| Compound | Functional | Remark | Effective work function [eV] |
|---|---|---|---|
| Zn3Ta on amorphous ZrO2 | ML-r²SCAN | a learned potential made the glass; this method failed a lab check | 3.92 |
| a-ZrO₂/Hf₃W interface | ML-r²SCAN | a learned potential made the glass; this method failed a lab check | 3.69 |
| a-SiO₂/Ti₃Pd interface | ML-r²SCAN | a learned potential made the glass; this method failed a lab check | 3.88 |
| AuCr on amorphous HfSiO4 | ML-r²SCAN | a learned potential made the glass; this method failed a lab check | 4.55 |
| a-ZrO₂/WAg₃ interface | ML-r²SCAN | a learned potential made the glass; this method failed a lab check | 4.04 |
| a-HfO₂/Tl₃Pt interface | ML-r²SCAN | a learned potential made the glass; this method failed a lab check | 3.91 |
| a-Al₂O₃/crystalline Ag₃Ni interface | ML-r²SCAN | a learned potential made the glass; this method failed a lab check | 4.48 |
| CrAl on amorphous ZrO2 | ML-r²SCAN | a learned potential made the glass; this method failed a lab check | 3.69 |
| a-ZrO₂/Pt₃Ni interface | ML-r²SCAN | a learned potential made the glass; this method failed a lab check | 4.99 |
| a-HfO₂/crystalline Ti₃WN₄ interface, interfacial oxygen 4.5 nm⁻² | ML-r²SCAN | a learned potential made the glass; this method failed a lab check | 4.94 |
| a-HfO₂/crystalline Co interface | ML-r²SCAN | a learned potential made the glass; this method failed a lab check | 4.46 |
| a-HfO₂/crystalline IrMoC₂ interface, interfacial oxygen 4.5 nm⁻² | ML-r²SCAN | a learned potential made the glass; this method failed a lab check | 4.56 |
| a-ZrO₂/Ta₃Ru interface | ML-r²SCAN | a learned potential made the glass; this method failed a lab check | 3.96 |
| a-HfO₂/crystalline ZrWN₂ interface | ML-r²SCAN | a learned potential made the glass; this method failed a lab check | 4.38 |
| a-ZrO₂/SbHf interface | ML-r²SCAN | a learned potential made the glass; this method failed a lab check | 3.76 |
| a-ZrO₂/crystalline OsRu interface, interfacial oxygen 2 nm⁻² | ML-r²SCAN | a learned potential made the glass; this method failed a lab check | 4.78 |
| a-Al₂O₃/Al₃Cd interface, interfacial oxygen 4.5 nm⁻² | ML-r²SCAN | a learned potential made the glass; this method failed a lab check | 3.57 |
| a-HfO₂/NiPd interface, interfacial oxygen 4.5 nm⁻² | ML-r²SCAN | a learned potential made the glass; this method failed a lab check | 5.48 |
| a-SiO₂/crystalline HfN interface | ML-r²SCAN | a learned potential made the glass; this method failed a lab check | 4.72 |
| a-SiO₂/TaY interface | ML-r²SCAN | a learned potential made the glass; this method failed a lab check | 3.17 |
| a-Al₂O₃/Cr₃Zr interface | ML-r²SCAN | a learned potential made the glass; this method failed a lab check | 3.74 |
| a-Al₂O₃/GaY interface, interfacial oxygen 7 nm⁻² | ML-r²SCAN | a learned potential made the glass; this method failed a lab check | 3.45 |
| a-HfO₂/Al₃W interface | ML-r²SCAN | a learned potential made the glass; this method failed a lab check | 3.53 |
| a-SiO₂/largely disordered Ni₃Hf interface | ML-r²SCAN | a learned potential made the glass; this method failed a lab check | 3.89 |
| a-SiO₂/Os₃La interface | ML-r²SCAN | a learned potential made the glass; this method failed a lab check | 3.23 |
| a-SiO₂/crystalline NbPt interface | ML-r²SCAN | a learned potential made the glass; this method failed a lab check | 4.40 |
| a-Al₂O₃/Hf₃Mg interface | ML-r²SCAN | a learned potential made the glass; this method failed a lab check | 3.46 |
| a-Al₂O₃/crystalline WYN₂ interface | ML-r²SCAN | a learned potential made the glass; this method failed a lab check | 3.88 |
| a-HfO₂/crystalline Ti₃Pt interface, interfacial oxygen 4.5 nm⁻² | ML-r²SCAN | a learned potential made the glass; this method failed a lab check | 3.77 |
| a-Al₂O₃/crystalline Nb₃Pt interface, interfacial oxygen 7 nm⁻² | ML-r²SCAN | a learned potential made the glass; this method failed a lab check | 4.41 |
| a-SiO₂/largely disordered Mg interface | ML-r²SCAN | a learned potential made the glass; this method failed a lab check | 3.26 |
| a-HfSiO₄/crystalline NbZr interface, interfacial oxygen 2 nm⁻² | ML-r²SCAN | a learned potential made the glass; this method failed a lab check | 3.96 |